Approximate values: calculated results with some random noise added.

For the E_b (neutral defects, > 0 is attractive) for the Mg–F complex (Mg_In–F_i) in bixbyite indium sesquioxide (remark: Mg_In–F_i(0) can rearrange into a lower defect; Mg_In–F_i can rearrange into a lower defect; F_i can rearrange into a lower defect), the approximate HSE06 value is about 0.4 eV.
Q: What is the approximate r2SCAN upper-bound migration barrier for 3D percolation for migration of the Ni interstitial in gallium(III) nitride (neutral charge state)? A: about 1.71 eV.
For reference, the approximate r²SCAN+rVV10 with HSE06 band edges valence band lineup (SiC2N4 measured from Sc2O2S) for Pn-3m SiC2N4(111) on P63/mmc Sc2O2S(0001) is about -0.5 eV.
With the approximate r2SCAN functional, the energy of the lowest-lying structure found with net charge -3 and pair distance 4.2 Å, referenced to the closest pair for the Al–C complex (Al_Hf–C_O) in ordered Hf0.5Zr0.5O2 (Pc, No. 7, chemically ordered alloy) works out to -0.06 eV.
Estimated vacancy formation energy (VFE) for Si migration by the vacancy mechanism in W (Im-3m, bcc, on W's site, paired with a vacancy of W) (approximate r2SCAN): 3.34 eV.
